Estimates, from a fitted model

# ML-estimated lattice constant a [Å]; ML-estimated enthalpy of formation [eV/at.]; ML-estimated Debye temperature [K]; ML-estimated bulk modulus B [GPa]; ML-estimated rigidity [GPa]
tetragonal BiTe4Ag2Al [I-4, tetragonal] = 6.74, -0.30, 146, 36.2, 12.7
hexagonal Cs3Au2Cl9 [P6_3/mmc, hexagonal] = 8.52, -1.3, 117, 11.3, 5.5
cubic RuS1.52Se0.38 [Pa-3, cubic] = 5.716, -0.69, 501, 180, 122